Rough figures, taken from calculations and perturbed at random

wurtzite ZnO (space group P63mc), Cl on O's site next to Cl on O's site / approximate hybrid DFT (HSE06) / association energy for p-type limit, EF = Ev (energy released on pairing) -0.58 eV
β-Ga2O3 (space group C2/m), Ca on Ga's site next to Zr on Ga's site / approximate hybrid DFT (HSE06) / association energy for Ca_Ga′ + Zr_Ga^{•} ⇌ (Ca_Ga-Zr_Ga)^{×} (energy released on pairing) 0.43 eV
B3 aluminium arsenide, Be_Al–O_As center / approximate hybrid DFT (HSE06) / association energy for neutral pair from neutral constituents (energy released on pairing) 2.47 eV
quartz-type germanium(IV) oxide, Y_Ge–Y_Ge center / approximate hybrid DFT (HSE06) (remark: Y_Ge can rearrange into a lower defect) / association energy for Y_Ge^{×} + Y_Ge^{×} ⇌ (Y_Ge-Y_Ge)^{×} (energy released on pairing) 3.41 eV
4H-carborundum (space group P6_3mc, No. 186), V_Si–O_i center / approximate hybrid DFT (HSE06) (remark: v_Si–O_i can rearrange into a lower defect; v_Si can rearrange into a lower defect) / association energy for V_Si^{×} + O_i^{•} ⇌ (V_Si-O_i)^{•} (energy released on pairing) 3.68 eV
monoclinic hafnium zirconate (space group Pc, No. 7), Sr_Hf–Ta_Hf center, ordered arrangement of the alloy atoms / approximate hybrid DFT (HSE06) (remark: Sr_Hf–Ta_Hf(-6) can rearrange into a lower defect; some electrons of Sr_Hf–Ta_Hf(-6) may be the host's own; Sr_Hf–Ta_Hf(-6) may not be converged; some electrons of Ta_Hf(-4) may be the host's own) / association energy for n-type limit, EF = Ec (energy released on pairing) -1.03 eV
α-aluminum(III) oxide (space group R-3c, No. 167), C_O–C_O center / approximate hybrid DFT (HSE06) (remark: C_O–C_O(+4) may not be converged; the host may rearrange around C_O–C_O(+4); a level of C_O–C_O may be missing) / association energy for C_O^{••} + C_O^{••} ⇌ (C_O-C_O)^{••••} (energy released on pairing) 2.98 eV
monoclinic ZrO2 (space group P21/c), Ge on Zr's site next to interstitial O / approximate hybrid DFT (HSE06) / association energy for Ge_Zr^{×} + O_i′′ ⇌ (Ge_Zr-O_i)′′ (energy released on pairing) 0.24 eV
zinc-blende SiGe (space group F-43m), interstitial F next to interstitial F, an ordered alloy / approximate hybrid DFT (HSE06) (remark: F_i–F_i(0) can rearrange into a lower defect; F_i(+1) can rearrange into a lower defect; F_i can rearrange into a lower defect) / association energy for F_i′ + F_i^{•} ⇌ (F_i-F_i)^{×} (energy released on pairing) 1.04 eV
wurtzite AlN (space group P63mc), C on N's site next to Ti on Al's site / approximate hybrid DFT (HSE06) / association energy for C_N′ + Ti_Al^{•} ⇌ (C_N-Ti_Al)^{×} (energy released on pairing) 0.93 eV
HfO2 (space group Pca21), Sr on Hf's site next to Ti on Hf's site / approximate hybrid DFT (HSE06) / association energy for EF = Ev + Eg/2 (energy released on pairing) 0.49 eV
zinc blende gallium monoarsenide, Ga_As–Se_As center / approximate hybrid DFT (HSE06) / association energy for Ga_As^{×} + Se_As^{•} ⇌ (Ga_As-Se_As)^{•} (energy released on pairing) 0.04 eV
anatase TiO2 (space group I41/amd), vacancy of O next to a vacancy of Ti / approximate hybrid DFT (HSE06) (remark: the host may rearrange around v_O–v_Ti(+2); a lower state of v_O–v_Ti(+2) may be missing; the host may rearrange around v_Ti(0)) / association energy for Fermi level at the host's own trapped hole's level (energy released on pairing) 0.34 eV
diamond cubic elemental silicon (space group Fd-3m, No. 227), Se_Si–Ni_i center / approximate hybrid DFT (HSE06) / association energy for Se_Si^{•} + Ni_i^{×} ⇌ (Se_Si-Ni_i)^{•} (energy released on pairing) -0.04 eV
bromellite (beryllium monoxide), B_Be–F_O center / approximate hybrid DFT (HSE06) (remark: B_Be–F_O can rearrange into a lower defect) / association energy for B_Be^{•} + F_O^{•} ⇌ (B_Be-F_O)^{••} (energy released on pairing) -1.06 eV
β-trisilicon tetranitride, Ti_Si–V_N center / approximate hybrid DFT (HSE06) / association energy for Ti_Si^{×} + V_N^{•} ⇌ (Ti_Si-V_N)^{•} (energy released on pairing) 0.98 eV
cubic diindium trioxide, Sn_In–Zr_In center / approximate hybrid DFT (HSE06) / association energy for Fermi level at the host's own trapped hole's level (energy released on pairing) -0.54 eV
cubic gallium(III) antimonide, Ga_Sb–H_i center / approximate hybrid DFT (HSE06) (remark: Ga_Sb(0) may not be converged) / association energy for neutral pair from neutral constituents (energy released on pairing) 2.04 eV
hexagonal boron nitride, B_N–H_i center / approximate hybrid DFT (HSE06) / association energy for B_N′ + H_i^{•} ⇌ (B_N-H_i)^{×} (energy released on pairing) 2.8 eV
diamond-cubic germanium, P_Ge–V_Ge center / approximate hybrid DFT (HSE06) / association energy for P_Ge^{•} + V_Ge′ ⇌ (P_Ge-V_Ge)^{×} (energy released on pairing) 0.77 eV
wurtzite GaN (space group P63mc), As on N's site next to a vacancy of Ga / approximate hybrid DFT (HSE06) (remark: As_N–v_Ga can rearrange into a lower defect) / association energy for As_N^{×} + V_Ga′′′ ⇌ (As_N-V_Ga)′′′ (energy released on pairing) 1.55 eV
ZB indium monophosphide, S_P–V_In center / approximate hybrid DFT (HSE06) (remark: S_P–v_In(+1) can rearrange into a lower defect; S_P–v_In can rearrange into a lower defect; v_In(0) can rearrange into a lower defect; the host may rearrange around v_In(0); v_In can rearrange into a lower defect) / association energy for S_P^{•} + V_In^{×} ⇌ (S_P-V_In)^{•} (energy released on pairing) 0.48 eV
α-quartz SiO2 (space group P3221), P on Si's site next to P on Si's site / approximate hybrid DFT (HSE06) / association energy for P_Si^{•} + P_Si^{•} ⇌ (P_Si-P_Si)^{••} (energy released on pairing) -1.01 eV
zinc blende gallium monophosphide, Zn_Ga–V_Ga center / approximate hybrid DFT (HSE06) (remark: the host may rearrange around Zn_Ga–v_Ga(-2); Zn_Ga–v_Ga can rearrange into a lower defect; v_Ga can rearrange into a lower defect) / association energy for Zn_Ga′ + V_Ga′ ⇌ (Zn_Ga-V_Ga)′′ (energy released on pairing) -0.15 eV